| Compound | Space group | Method | Bulk modulus B0 [GPa] |
|---|---|---|---|
| Ca3Sc2Ti3O12 | Ia-3d, No. 230 | ML-DFT-r2SCAN | 118 |
| Mg4TeRu6Rh | P1, No. 1 | ML-DFT-r2SCAN | 161 |
| Ba6In7O16 | I-43d, No. 220 | ML-DFT-r2SCAN | 83 |
| LaAl2VIr2Au3 | R-3m, No. 166 | ML-DFT-r2SCAN | 137 |